# Approximate values from a learned model for materials that may not exist (not simulated directly)

* Si3N4 (space group Fd-3m), C on N's site: ML-r²SCAN with HSE06 band edges (remark: further charges may be stable) transition level above valence band (+1/0) 1.24 eV
* Li8N2Se (space group I41md), vanadium-on-lithium substitution: ML-hybrid DFT (HSE06) (remark: further charges may be stable) transition level above valence band (+1/0) 2.77 eV
* Y4Zr3O12 (space group P-1), Mn on Y's site: ML-hybrid DFT (HSE06) (remark: further charges may be stable) transition level above valence band (+1/0) 1.57 eV
* Na2Mo2O7 (sodium dimolybdate) (space group P-1), interstitial oxygen: ML-r²SCAN with HSE06 band edges (remark: further charges may be stable) transition level above valence band (+1/0) 1.69 eV
* alpha-dibismuth trimolybdenum dodecaoxide, hydrogen interstitial: ML-r²SCAN with HSE06 band edges (remark: further charges may be stable) transition level above valence band (+1/0) 2.87 eV
* Mg24Cd16Se35S5 (space group F-43m), S on Mg's site: ML-hybrid DFT (HSE06) (remark: further charges may be stable) transition level above valence band (+1/0) 0.60 eV
* RbKAgBi (space group Ama2), bismuth-on-silver antisite: ML-hybrid DFT (HSE06) (remark: further charges may be stable) transition level above valence band (+1/0) 0.46 eV
* Al6Ge5 (space group R-3c), P on Ge's site: ML-hybrid DFT (HSE06) (remark: further charges may be stable) transition level above valence band (+1/0) 0.81 eV
* Mg3TeSe2 (space group Cc), F on Se's site: ML-hybrid DFT (HSE06) (remark: further charges may be stable) transition level above valence band (+1/0) 2.57 eV
* Ba3IrO5 (space group Pnma), interstitial oxygen: ML-hybrid DFT (HSE06) (remark: further charges may be stable) transition level above valence band (+1/0) 0.31 eV
* Ca4Cr2O7 (space group P21/c), missing chromium atom: ML-hybrid DFT (HSE06) (remark: further charges may be stable) transition level above valence band (+1/0) 0.69 eV
* LiNbO2 (lithium niobite) (space group R3m), hydrogen interstitial: ML-hybrid DFT (HSE06) (remark: further charges may be stable) transition level above valence band (+1/0) 1.73 eV